SrP6N12H4 (Fmm2)
functional: ML-r²SCAN
hole effective mass: 3.8 m_e

RbMgAuSe2 (Cmme)
functional: ML-r²SCAN
hole effective mass: 0.70 m_e

Cs2HfTaMn2Se6 (P-1)
functional: ML-r2SCAN+rVV10
hole effective mass: 2.08 m_e

SrIn2As2O7 (R32)
functional: ML-r²SCAN
hole effective mass: 4.6 m_e

Sc5SbSe7S7 (P1)
functional: ML-r2SCAN+rVV10
hole effective mass: 1.09 m_e

Li4Hf2HgSeO6 (Amm2)
functional: ML-r²SCAN
hole effective mass: 0.97 m_e

Hf3Co2Cu2Sb4 (P1)
functional: ML-r²SCAN
hole effective mass: 1.20 m_e

Co2IO6 (P2/m)
functional: ML-r2SCAN+U
hole effective mass: 6.0 m_e

Gd8Lu7GaO24 (P-1)
functional: ML-r²SCAN
hole effective mass: 4.1 m_e

C11H12O2 (P-1)
functional: ML-r2SCAN+rVV10
hole effective mass: 7.9 m_e

BaLaAgS3 (Pnma)
functional: ML-r2SCAN+rVV10
hole effective mass: 1.36 m_e

PuH2Cl6 (C2/c)
functional: ML-r2SCAN+rVV10
hole effective mass: 7.8 m_e

MnIn18BiO34 (Cc)
functional: ML-r²SCAN
hole effective mass: 10.9 m_e

C16H18NO3P (Pm)
functional: ML-r2SCAN+rVV10
hole effective mass: 9.6 m_e

Rb2VBr2Cl4 (I4/mmm)
functional: ML-r2SCAN+U+rVV10
hole effective mass: 2.52 m_e

Ni2MnF6 (P4_2/mnm)
functional: ML-r2SCAN+U
hole effective mass: 6.7 m_e

C8H12Br2N6O4 (Cc)
functional: ML-r2SCAN+rVV10
hole effective mass: 6.8 m_e

Gd7YO12 (I212121)
functional: ML-r²SCAN
hole effective mass: 6.2 m_e

Ba2BiGaO5 (Pbcm)
functional: ML-r2SCAN+U
hole effective mass: 4.5 m_e

Nd3Ge2O8F (P4/n)
functional: ML-r²SCAN
hole effective mass: 5.8 m_e

Li56Mg3BeGe16 (I-42d)
functional: ML-r²SCAN
hole effective mass: 0.65 m_e

Cu4Mg2V6O21 (P1)
functional: ML-r²SCAN
hole effective mass: 16.3 m_e

NiSc2O4 (Cmc21)
functional: ML-r2SCAN+U
hole effective mass: 4.2 m_e

KSbSe2 (P-1)
functional: ML-r2SCAN+rVV10
hole effective mass: 1.88 m_e

Ba4SrTiNb2O12 (R-3m)
functional: ML-r²SCAN
hole effective mass: 2.81 m_e

Cs2CaSO(PO4)2 (Pnma)
functional: ML-r2SCAN+U
hole effective mass: 15.2 m_e

RbLiCrO4 (P31c)
functional: ML-r²SCAN
hole effective mass: 4.9 m_e

C5H9NO2 (P2_12_12_1)
functional: ML-r2SCAN+rVV10
hole effective mass: 8.8 m_e

BaCa3Ti4W4O24 (P2_1/c)
functional: ML-r2SCAN+rVV10
hole effective mass: 5.3 m_e

CsRaBiF6 (P-31c)
functional: ML-r²SCAN
hole effective mass: 11.4 m_e

NaCu2TaTe4 (P-42m)
functional: ML-r2SCAN+rVV10
hole effective mass: 0.74 m_e

FeFSe (P21/c)
functional: ML-r²SCAN
hole effective mass: 1.74 m_e